A fitted model's guesses for materials that may not exist (not simulated directly).

formula	method	remark	E-modulus [GPa]
amorphous titanium hafnium oxide (Hf/(Ti+Hf) = 0.4)	ML-r2SCAN+rVV10	a learned potential made the glass	134